Machine-learning estimates, not calculations

When the HfMo2(110) [Fd-3m]/Au(111) [Fm-3m] interface is calculated with estimated r²SCAN+rVV10, the work of separation is 4.11 J/m². When the KSmS2(10-14) [R-3m]/Ar(110) [Fm-3m] interface is calculated with estimated r²SCAN+rVV10, the work of separation is 0.13 J/m². We ran estimated r²SCAN+rVV10 on the Pd(100) [Fm-3m]/Y3Ge4(001) [Cmcm] interface and found that its work of separation is 3.71 J/m². When TiAl(101) on a scheelite-structured HfGeO4(112) substrate is calculated with estimated r²SCAN+rVV10 (remark: this method failed a lab check: a work of adhesion's change between two substrates), the work of separation is 2.58 J/m². When the TbAs(100) [Fm-3m]/Co(100) [Fm-3m] interface is calculated with estimated r²SCAN+rVV10, the work of separation is 2.48 J/m². When the Cu2SnTe3(010) [Imm2]/ThP(100) [Fm-3m] interface is calculated with estimated r²SCAN+rVV10, the work of separation is 0.86 J/m². We ran estimated r²SCAN+rVV10 on the Pd(100) [Fm-3m]/ZnAl2S4(100) [Fd-3m] interface (remark: this method failed a lab check: work of separation) and found that its work of separation is 2.09 J/m². We ran estimated r²SCAN+rVV10 on the ScGe(010) [Cmcm]/Er2O2Se(0001) [P-3m1] interface (remark: this method failed a lab check: work of separation) and found that its work of separation is 1.45 J/m². We ran estimated r²SCAN+rVV10 on the LaSn3(100) [Pm-3m]/Rh(110) [Fm-3m] interface and found that its work of separation is 3.77 J/m². We ran estimated r²SCAN+rVV10 on the Zr2Ni(110) [I4/mcm]/TbHg(100) [Pm-3m] interface and found that its work of separation is 3.12 J/m². We ran estimated r²SCAN+rVV10 on the Ga(001) [Cmce]/FeCo(110) [Pm-3m] interface and found that its work of separation is 3.16 J/m². When P-43m Cu3NbSe4(110) on Fd-3m MgAl2O4(110) is calculated with estimated r²SCAN+rVV10, the work of separation is 0.99 J/m². We ran estimated r²SCAN+rVV10 on I4/mcm Hf2Ge(101) on Fm-3m VH2(111) and found that its work of separation is 2.38 J/m². When I4/mcm W2B(211) on I4/mmm MoSi2(101) is calculated with estimated r²SCAN+rVV10, the work of separation is 4.48 J/m². We ran estimated r²SCAN+rVV10 on Rh(111) on a Si-terminated A15-structured Mo3Si(110) substrate (remark: this method has passed no lab check, and failed one on pairs that react) and found that its work of separation is 4.66 J/m². When the CsCuO(100) [Cmcm]/SrF2(111) [Fm-3m] interface is calculated with estimated r²SCAN+rVV10, the work of separation is 0.39 J/m².